# Values estimated by a neural network for known or invented materials (not first-principles results)

- triclinic SnRb4SiTe6 in P1: ML-r²SCAN+rVV10 hole mass 2.51 m_e